# Neural-network predictions for known or invented materials

Task: estimate the ML-r²SCAN, without spin-orbit coupling, over all directions result for monoclinic Zn3P2O2S6 (C2/m, no. 12).
Answer: me* 0.8 m₀

Q: What does ML-r2SCAN meta-GGA give for orthorhombic Sr4Ti4Cd3TeO18 (P2_12_12, no. 18)?
A: The me* is 1.2 m₀.

Task: estimate the ML-r2SCAN meta-GGA result for the (110) orthorhombic Sr3Nb2As4 surface (Pmc2_1, no. 26).
Answer: vacuum work function 2.8 eV

Q: What does ML-r2SCAN meta-GGA give for tetragonal Ca2Si2Ni21B4 (I4/mmm, no. 139)?
A: The room-temperature resistivity is 23 micro-ohm cm.

Q: What does ML-HSE06 hybrid DFT give for rhombohedral SnP2S6 (R3, no. 146)?
A: The ε∞ is 5.9.

Task: estimate the ML-HSE06 hybrid DFT result for tetragonal CaSbV2O8 (I-4m2, no. 119).
Answer: predicted VBM–CBM gap 0.2 eV

Task: estimate the ML-r²SCAN+rVV10 result for Fd-3m Si(110) on Fd-3m Si(110), fit 2 (remark: this method failed a lab check).
Answer: ideal work of separation 3.7 J/m2

Q: What does ML-r²SCAN+rVV10 give for the rhombohedral Ti8C5(01-12)/orthorhombic Ag2O3(010) interface (remark: this method failed a lab check)?
A: The ideal work of separation is 7.0 J/m2.

Q: What does ML-HSE06+SOC give for a GaAs/InGaSb (In content 6.25%) heterostructure (substrate: InAs0.5P0.5(001)) (remark: this method failed a lab check)?
A: The conduction band offset (In0.0625Ga0.9375Sb relative to GaAs) is 0.7 eV.

Q: What does ML-r²SCAN+rVV10 give for the (10-11) rhombohedral BiSc3Sb2 surface (R-3m, no. 166)?
A: The surface energy γ is 1.2 J/m2.

Q: What does ML-r²SCAN+rVV10 give for the rhombohedral ScAlCO(01-12)/tetragonal Sr2ZnN2(001) interface, lattice match 3 (remark: this method failed a lab check)?
A: The ideal work of separation is 1.1 J/m2.

Task: estimate the ML-r²SCAN with HSE06 band edges result for a cerium-on-barium substitution in monoclinic Ba2BiSbO6 (C2/m, no. 12) (in the growth that favours it most) (remark: further charges may be stable).
Answer: E_form (EF at midgap) 1.4 eV